| Compound | Space group | Method | Result |
|---|---|---|---|
| AgIn5O8 | P-42m | ML-r²SCAN + SOC | spin splitting of the valence band 5.8 meV |
| MoNiCa₂O₆ | C2/m | ML-r²SCAN shifted to the HSE06 gap | static index of refraction (electronic only) 2.3 |